Machine-learning estimates for known or invented materials (not calculations).

When La2AlVO6 (space group P21/c) is calculated with ML-r2SCAN+U, the effective hole mass is 10.0 m0. We ran ML-r2SCAN+U on PdMn2(PO4)2 (space group P-1) and found that its effective hole mass is 5.7 m0. When Li4CaSb2 (space group R-3m) is calculated with ML-r2SCAN+rVV10, the effective hole mass is 0.39 m0. When CsNpSe2 (space group P63/mmc) is calculated with ML-r2SCAN+rVV10, the effective hole mass is 0.93 m0. When BaCo2Ge2O8 (space group I41/acd) is calculated with ML-r2SCAN+U, the effective hole mass is 10.3 m0. When Na6Lu9Mo2O20F5 (space group Cm) is calculated with ML-r2SCAN meta-GGA, the effective hole mass is 4.0 m0. When Hf3GeSi2O12 (space group I41/a) is calculated with ML-r2SCAN meta-GGA, the effective hole mass is 4.4 m0. When C18H32O22Y2 (space group P-1) is calculated with ML-r2SCAN+rVV10, the effective hole mass is 10.7 m0.